Values estimated by a neural network for known or invented materials (not calculations):

## RbBF4 (rubidium fluoroborate) (Pnma)
ML-r²SCAN results
effective mass of holes: 23.5 m₀

## Cu2Au3In (11-23) (R-3m)
ML-r²SCAN results
surface energy γ: 0.91 J/m²

## crystalline Ti3TaC4 on amorphous Al2O3, with 4.5 interfacial O atoms per nm²
ML-r²SCAN results
remark: a learned potential made the glass
unrelaxed work of separation: 2.59 J/m²

## Co2AuPo (P-6m2)
ML-r2SCAN, quasi-harmonic to first order results
r2SCAN-calculated average linear thermal expansivity at T = 300 K: 19.3 ppm/K

## cubic LaRh2(111)/tetragonal BPO4(100)
ML-r2SCAN+rVV10 with HSE06 band edges results
remark: this method failed a lab check
electron injection barrier: 2.84 eV

## GaAsSb (56.25% Sb)/AlGaAs (87.5% Al) interface, coherently strained to (110)-oriented Ge
ML-HSE06+SOC results
remark: this method failed a lab check
band offset VBM(GaAs0.4375Sb0.5625) − VBM(Al0.875Ga0.125As): 1.29 eV

## C10H23N2O2PS2 (P-1)
ML-r2SCANh results
remark: without LO-TO splitting
maximum zone-center phonon frequency (no LO-TO splitting): 3336 cm-1

## amorphous As70Se21Te9
an ML model of a learned potential results
mass per unit volume: 4.61 g cm⁻³